Estimates, from a fitted model

For each compound: ML-estimated formation enthalpy [eV/atom]; ML-estimated average volume per atom [Å³]
Th0.99Y0.01B4: -0.64 10.80
Y2.99Th0.01Fe5O12: -2.59 11.85
Hf2ThF12: -4.11 14.01
USn5: -0.24 25.7
ULi4Fe4O11: -2.22 10.48
Fr2PtCl6: -1.45 30.1
UCrO6: -2.44 16.47
RaBr2: -2.58 35.7
AcH3: -0.56 12.58
PuCo: -0.24 17.10
PuP2: -1.06 19.43